Rough figures, taken from calculations and perturbed at random

approximate HSE run on diamond (C), germanium on a lattice site adjacent to germanium on a lattice site finished: binding energy of the complex (> 0 is attractive) for Ge_C^× + Ge_C^× + h⁺ → (Ge_C-Ge_C)^• = -2.01 eV
approximate HSE run on beta-Ga2O3, germanium incorporated on the gallium sublattice adjacent to an oxygen-site vacancy finished: binding energy of the complex (> 0 is attractive) for neutral defects = 0.51 eV
approximate HSE run on monoclinic HfO2 [P21/c], S on O's site next to W on Hf's site (remark: a level of S_O–W_Hf may be missing) finished: binding energy of the complex (> 0 is attractive) for neutral defects = 0.19 eV
approximate HSE run on theta-Al2O3 [C2/m], magnesium incorporated on the aluminum sublattice adjacent to hydrogen at an interstitial site finished: binding energy of the complex (> 0 is attractive) for Mg_Al^× + H_i^• → (Mg_Al-H_i)^• = 0.4 eV
approximate HSE run on diamond cubic Si [Fd-3m], P on Si's site next to a vacancy of Si (remark: the host may rearrange around v_Si(-2)) finished: binding energy of the complex (> 0 is attractive) for E_F at the CBM = 2.01 eV
approximate HSE run on 2H-WSe2 [P63/mmc], Cl on Se's site next to interstitial H finished: binding energy of the complex (> 0 is attractive) for Cl_Se^× + H_i^× → (Cl_Se-H_i)^× = 0.67 eV
approximate HSE run on tetragonal HfSiO4 [I41/amd], nitrogen incorporated on the oxygen sublattice adjacent to yttrium incorporated on the hafnium sublattice finished: binding energy of the complex (> 0 is attractive) for N_O^• + Y_Hf′ → (N_O-Y_Hf)^× = 0.69 eV
approximate HSE run on wurtzite GaN [P63mc], phosphorus incorporated on the nitrogen sublattice adjacent to a gallium interstitial finished: binding energy of the complex (> 0 is attractive) for E_F at the CBM = 0.76 eV
approximate HSE run on 4H-SiC [P63mc], boron incorporated on the silicon sublattice adjacent to magnesium incorporated on the silicon sublattice (remark: B_Si–Mg_Si can rearrange into a lower defect) finished: binding energy of the complex (> 0 is attractive) for B_Si′ + Mg_Si^• → (B_Si-Mg_Si)^× = 0.41 eV
approximate HSE run on zinc-blende InP, antisite phosphorus on the indium sublattice adjacent to antisite phosphorus on the indium sublattice finished: binding energy of the complex (> 0 is attractive) for neutral defects = 0.5 eV
approximate HSE run on zinc-blende GaP [F-43m], Mg on Ga's site next to a vacancy of Ga (remark: Mg_Ga–v_Ga can rearrange into a lower defect; v_Ga can rearrange into a lower defect) finished: binding energy of the complex (> 0 is attractive) for Mg_Ga′ + V_Ga′′′ → (Mg_Ga-V_Ga)′′′′ = -0.9 eV
approximate HSE run on rutile SnO2 [P42/mnm], Nb on Sn's site next to Zn on Sn's site finished: binding energy of the complex (> 0 is attractive) for Nb_Sn^• + Zn_Sn′′ → (Nb_Sn-Zn_Sn)′ = 1.71 eV
approximate HSE run on quartz (SiO2) [P3221], gallium incorporated on the silicon sublattice adjacent to nitrogen incorporated on the oxygen sublattice finished: binding energy of the complex (> 0 is attractive) for Ga_Si′ + N_O′ → (Ga_Si-N_O)′′ = -1.23 eV
approximate HSE run on cubic Y2O3, calcium incorporated on the yttrium sublattice adjacent to hafnium incorporated on the yttrium sublattice finished: binding energy of the complex (> 0 is attractive) for Ca_Y^× + Hf_Y^• → (Ca_Y-Hf_Y)^• = 0 eV
approximate HSE run on MgO [Fm-3m], B on Mg's site next to N on O's site finished: binding energy of the complex (> 0 is attractive) for B_Mg^• + N_O′ → (B_Mg-N_O)^× = 2.26 eV
approximate HSE run on tungstenite (WS2) [P63/mmc], chlorine incorporated on the sulfur sublattice adjacent to hydrogen at an interstitial site finished: binding energy of the complex (> 0 is attractive) for Cl_S^× + H_i^× → (Cl_S-H_i)^× = 1.07 eV